Surrogate-model predictions

m-HfO2, tin on the hafnium site next to vanadium at an interstitial site; surrogate HSE06 hybrid DFT; pair binding energy for Sn_{Hf}′′ + vanadium_{i}′ → (Sn_{Hf}-vanadium_{i})′′′ (positive if bound): 0.21 eV
wurtzite BeO, C_{Be}-F_{i}; ML-predicted HSE06 hybrid DFT; pair binding energy for C_{Be}^{••} + F_{i}′ → (C_{Be}-F_{i})^{•} (positive if bound): 2.89 eV
β-Ga2O3, Mo_{Ga}-Li_{i}; ML-estimated HSE06 hybrid DFT; pair binding energy for Mo_{Ga}^{×} + Li_{i}^{•} → (Mo_{Ga}-Li_{i})^{•} (positive if bound): 0.08 eV
4H-SiC, As_{Si}-Se_{C}; estimated HSE06 hybrid DFT; pair binding energy for As_{Si}^{•} + Se_{C}^{×} + e⁻ → (As_{Si}-Se_{C})^{×} (positive if bound): 0.8 eV
diamond cubic Si (space group Fd-3m), interstitial Ni next to interstitial Si; surrogate HSE06 hybrid DFT; pair binding energy for neutral defects (positive if bound): 0.79 eV
monoclinic ZrO2, Fe_{Zr}-Nb_{Zr}; surrogate HSE06 hybrid DFT; pair binding energy for Fe_{Zr}′′ + Nb_{Zr}′ → (Fe_{Zr}-Nb_{Zr})′′′ (positive if bound): -0.29 eV
2H-AlN, S_{N}-Ni_{i}; ML-estimated HSE06 hybrid DFT; pair binding energy for EF = Ev + Eg/2 (positive if bound): 0.22 eV
zinc-blende GaAs (space group F-43m), vacancy of Ga next to interstitial K; estimated HSE06 hybrid DFT; pair binding energy for V_{Ga}′ + K_{i}^{•} → (V_{Ga}-K_{i})^{×} (positive if bound): 0.76 eV
low quartz (SiO2), Ca_{Si}-Sn_{Si}; ML-HSE06 hybrid DFT (remark: shallow levels aren't counted); (-1/0) acceptor level above the valence band: 2.84 eV
h-BN (space group P63/mmc, no. 194), Se_{N}-Y_{B}; ML-HSE06 hybrid DFT (remark: shallow levels aren't counted); (+1/+2) double donor level above the valence band: 0.41 eV
MgO (space group Fm-3m, no. 225), Ga_{Mg}-K_{i}; ML-estimated HSE06 hybrid DFT; pair binding energy for Ga_{Mg}^{•} + K_{i}^{•} → (Ga_{Mg}-K_{i})^{••} (positive if bound): -0.29 eV
InGaZnO4 (space group P2/m), Ag on Zn's site next to Ca on Zn's site, an ordered alloy; surrogate HSE06 hybrid DFT; pair binding energy for Ag_{Zn}′ + Ca_{Zn}^{×} → (Ag_{Zn}-Ca_{Zn})′ (positive if bound): 0.05 eV
diamond-cubic C (space group Fd-3m, no. 227), migration of the H_{C}–V_{C} pair, charge state -1; ML-predicted r2SCAN meta-GGA; migration barrier: 4.07 eV
AlAs (space group F-43m), C migration by the vacancy mechanism, zinc-blende, on Al's site, paired with a vacancy of Al, charge -2; ML-predicted r2SCAN meta-GGA; migration barrier: 2.78 eV
LiTaO3 (space group R3c), Pd migration by the interstitial mechanism, rhombohedral, charge +1; ML-r2SCAN meta-GGA; migration barrier: 1.34 eV
ordered Hf0.5Zr0.5O2 (space group Pc, no. 7), Cu_{Zr}-Sr_{Hf}, chemically ordered alloy; ML-predicted HSE06 hybrid DFT; pair binding energy for Cu_{Zr}^{×} + Sr_{Hf}^{×} → (Cu_{Zr}-Sr_{Hf})^{×} (positive if bound): 1.46 eV
beta-Si3N4 (space group P63/m, no. 176), Fe_{Si}-H_{i}; ML-estimated HSE06 hybrid DFT (remark: shallow levels aren't counted); (-3/-1) transition level above the valence band: 4.65 eV
corundum Al2O3 (space group R-3c, no. 167), diffusion of interstitial tantalum, charge state +1; ML-r2SCAN meta-GGA; migration barrier: 2.8 eV
zincblende GaP (space group F-43m, no. 216), diffusion of interstitial platinum, charge state 0; ML-r2SCAN meta-GGA; migration barrier: 0.66 eV
wurtzite GaN, Fe_{Ga}-Na_{Ga}; ML-HSE06 hybrid DFT; pair binding energy for Fe_{Ga}^{×} + Na_{Ga}′′ → (Fe_{Ga}-Na_{Ga})′′ (positive if bound): 0.13 eV
tungstenite (WS2) (space group P63/mmc, no. 194), Ti_{W}-V_{W}; ML-predicted HSE06 hybrid DFT (remark: shallow levels aren't counted); (-1/0) acceptor level below the conduction band: 1.45 eV
CuAu-I ordered In0.5Ga0.5As (space group P-4m2, no. 115), Ca_{In}-F_{As}, chemically ordered alloy; surrogate HSE06 hybrid DFT; pair binding energy for Ca_{In}′ + F_{As}^{••} → (Ca_{In}-F_{As})^{•} (positive if bound): 1.44 eV
rutile SnO2, Hf_{Sn}-Y_{Sn}; surrogate HSE06 hybrid DFT (remark: shallow levels aren't counted); (0/+1) donor level above the valence band: 0.42 eV
2H-MoS2 (space group P63/mmc), Na on Mo's site next to Se on S's site; surrogate HSE06 hybrid DFT (remark: shallow levels aren't counted); (-2/-1) double acceptor level above the valence band: 0.76 eV